Estimates, from a fitted model

Columns: ML-estimated electron affinity [eV]; ML-estimated enthalpy of formation [eV/atom]; ML-estimated band gap [eV]; ML-estimated total thermal conductivity [W/(cm K)]
GaH6CBr3O 2.47 -0.62 4.52 0.010
Ba3P2 1.91 -1.18 1.09 0.010
Sr3ZnTeSe3 2.61 -1.82 2.56 0.011
CH6NSm0.1Sn0.9Cl3 3.46 -0.57 3.17 0.010
Zn1.46Sn0.54N2 (space group P63mc) 4.24 -0.12 1.47 0.22
GeO 3.72 -1.41 1.97 0.064
SrCoSe2 3.47 -1.22 0.96 0.016
CsCa0.95Tm0.05Cl0.75Br2.25 1.06 -2.41 6.69 0.0072
Cu1.9404Ag0.0196S (space group P43212) 3.73 -0.26 1.97 0.009
Mg0.66In1.34N2 4.17 -0.37 1.73 0.31
KHfSe2Cl13 3.68 -1.13 3.22 0.0068
Co0.6Mg0.4O 1.75 -1.99 3.10 0.09
CdH2C2IN3 2.87 0.03 3.95 0.015
K2RbP 1.14 -0.38 1.12 0.009
YZn3Sb3 3.74 -0.45 0.17 0.023
Cs2Er2TlSbS6 1.92 -1.50 2.14 0.0052
Ca3.43Gd0.57Bi3 3.14 -1.00 0.31 0.012
Sr2ZnGa2Se2S4 3.18 -1.47 3.09 0.010
SeI2 4.34 0.04 1.52 0.008
Be3Cd4Cu2SnTe10 4.27 -0.38 1.26 0.014
As1.96S3Sb0.04 3.89 -0.18 2.46 0.015
H12PdC4Se2Br4 3.58 -0.20 2.41 0.013
Tl0.96Na0.04F3 6.63 -1.91 4.11 0.013
Ag2BeS4Sn 4.19 -0.52 2.29 0.009
Sr2NiS3 3.12 -1.70 1.14 0.017
Cs2Tm2Zn3S7 1.14 -1.66 3.30 0.012
CsPd 1.46 -0.08 1.75 0.019
Cs2AgBi0.2La0.8Br6 2.68 -1.74 3.08 0.0027
CuKSe2 (space group I-42d) 3.28 -0.65 1.14 0.011
Hf0.2C0.8O2 2.69 -1.86 6.09 0.040
CsCSN0.99Br0.01 1.11 -0.50 5.20 0.011